| compound | symmetry | system | theory | result |
|---|---|---|---|---|
| Y10SiSn2P7 | Cm | - | ML-r2SCAN | lowest plasmon frequency 16 eV |
| monoclinic Sc32BeCo7Ni21Pt3 | P2/m | - | ML-r2SCAN | logarithmic volume derivative of the magnetic moment 2.3 |
| orthorhombic BaLa3Te4 | Cmmm | - | ML-r2SCAN | R at λ = 550 nm 13 % |
| trigonal Ba8Cu2Se5S4 | P31m | neutral Ba-site vacancy (V_Ba) | ML-r²SCAN+rVV10 | change in net magnetic moment per vacancy 0.01 Bohr magnetons |